Machine-learning estimates, not calculations

HoRh(110) (Pm-3m) deposited on LaNi2(110) (Fd-3m) by estimated r²SCAN+rVV10 => work of separation 2.7 J/m²
WC(11-20) (P-6m2) deposited on LaYO3(110) (Pnma) by estimated r²SCAN+rVV10 (remark: this method failed a lab check: work of separation) => work of separation 1.9 J/m²